Output of a DFT surrogate for known or invented materials.

* Zr2OsPtSb2 (space group I-42d): ML-DFT-r2SCAN largest longitudinal open-circuit electric field per unit uniaxial stress 15 mV m/N
* Gd$_7$LaO$_{12}$ (space group I2$_1$2$_1$2$_1$): ML-r2SCAN and HSE06 largest longitudinal open-circuit electric field per unit uniaxial stress 1 mV m/N
* Bi$_2$MnCrO$_6$ (space group P1): ML-r2SCAN+U and HSE06 largest longitudinal open-circuit electric field per unit uniaxial stress 76 mV m/N
* ordered Mg$_{0.25}$Zn$_{0.5}$Cd$_{0.25}$Se (space group I$\bar{4}$2m): ML-r2SCAN+rVV10 and r2SCAN largest longitudinal open-circuit electric field per unit uniaxial stress 36 mV m/N
* AgNbO3 (space group R3c): ML-DFT-r2SCAN largest longitudinal open-circuit electric field per unit uniaxial stress 84 mV m/N
* ordered AlAgTe$_{0.75}$Se$_{0.25}$S (space group P2$_1$): ML-r2SCAN+rVV10 and r2SCAN largest longitudinal open-circuit electric field per unit uniaxial stress 69 mV m/N
* HAsO$_3$ (space group P2$_1$2$_1$2$_1$): ML-r2SCAN+rVV10 and r2SCAN largest longitudinal open-circuit electric field per unit uniaxial stress 23 mV m/N
* Ba4Ga4SnSe12 (space group P-421c): ML-r2SCAN+rVV10 and r2SCAN largest longitudinal open-circuit electric field per unit uniaxial stress 34 mV m/N
* Rb3PO4 (space group P63): ML-DFT-r2SCAN largest longitudinal open-circuit electric field per unit uniaxial stress 62 mV m/N
* Ag2CdSiTe2S2 (space group Fmm2): ML-DFT-r2SCAN largest longitudinal open-circuit electric field per unit uniaxial stress 67 mV m/N
* La$_6$Al$_2$SnS$_{14}$ (space group P3): ML-DFT-r2SCAN largest longitudinal open-circuit electric field per unit uniaxial stress 123 mV m/N
* Zn$_2$B$_2$O$_5$ (space group P2$_1$2$_1$2$_1$): ML-DFT-r2SCAN largest longitudinal open-circuit electric field per unit uniaxial stress 17 mV m/N
* Ca$_2$MnSb$_2$ (space group Cmc2$_1$): ML-DFT-r2SCAN largest longitudinal open-circuit electric field per unit uniaxial stress 182 mV m/N
* Sr$_3$Pb$_2$(BO$_3$)$_3$Cl (space group C222$_1$): ML-DFT-r2SCAN largest longitudinal open-circuit electric field per unit uniaxial stress 10 mV m/N
* SrBa$_2$WO$_6$ (space group R3): ML-DFT-r2SCAN largest longitudinal open-circuit electric field per unit uniaxial stress 41 mV m/N
* Y2Cu2O2SeCr (space group P4mm): ML-DFT-r2SCAN largest longitudinal open-circuit electric field per unit uniaxial stress 37 mV m/N
* YZrFeAgBi2 (space group I-42d): ML-DFT-r2SCAN largest longitudinal open-circuit electric field per unit uniaxial stress 31 mV m/N
* CaPdTeO6 (space group P312): ML-DFT-r2SCAN largest longitudinal open-circuit electric field per unit uniaxial stress 24 mV m/N
* Y$_5$Mo$_2$O$_{12}$ (space group Pmn2$_1$): ML-r2SCAN+U and HSE06 largest longitudinal open-circuit electric field per unit uniaxial stress 11 mV m/N
* LiSrPO$_4$ (space group P4$_3$): ML-DFT-r2SCAN largest longitudinal open-circuit electric field per unit uniaxial stress 13 mV m/N
* ZnO$_2$ (space group Pna2$_1$): ML-DFT-r2SCAN largest longitudinal open-circuit electric field per unit uniaxial stress 51 mV m/N
* AgP$_2$ (space group P4$_3$2$_1$2): ML-DFT-r2SCAN largest longitudinal open-circuit electric field per unit uniaxial stress 3 mV m/N
* Sr$_4$Sb$_2$Te (space group I$\bar{4}$2d): ML-r2SCAN+rVV10 and r2SCAN largest longitudinal open-circuit electric field per unit uniaxial stress 38 mV m/N
* AgInSiTe$_4$ (space group I$\bar{4}$): ML-r2SCAN+rVV10 and r2SCAN largest longitudinal open-circuit electric field per unit uniaxial stress 37 mV m/N